Values estimated by a neural network (not calculations)

Q: What does ML-r2SCAN+rVV10 give for a Pd(111) contact to arsenene monolayer?
A: The rigid work of separation is 2.00 J/m2.